Machine-learning estimates, not calculations

Calculations on monoclinic Y2MoO6(100) covered by cubic VIr3(110) with ML-predicted r2SCAN+rVV10 (remark: this method failed a lab check: work of separation) yield a work per unit area to separate the interface into two free surfaces of 2.33 J/m².
Calculations on Pnnm FeAs2(001) on Pmc21 AlInN2(100) [wurtzite (11-20)] with ML-predicted r2SCAN+rVV10 yield a work per unit area to separate the interface into two free surfaces of 2.17 J/m².
With ML-predicted r2SCAN+rVV10, we obtain for P6222 TaGe2(10-10) on Im-3m Ta(100) a work per unit area to separate the interface into two free surfaces of 4.12 J/m².
With ML-predicted r2SCAN+rVV10, we obtain for orthorhombic Cu2GeTe3(121) covered by hexagonal Mg(0001) a work per unit area to separate the interface into two free surfaces of 1.02 J/m².